1. Ta5Ge (P-3, #147): ML-HSE06 hybrid DFT estimated band gap 0.0 eV